Machine-learning estimates, not calculations

Calculations on Fddd TiGe2(111) on P21/c Ba2Bi2O5(100) with ML-estimated r2SCAN+rVV10 (remark: this method failed a lab check: work of separation) yield an ideal work of separation of 1.11 J/m².
With ML-estimated r2SCAN+rVV10, we obtain for tetragonal Ir₃Si(001) covered by orthorhombic HfSi(210) an ideal work of separation of 5.15 J/m².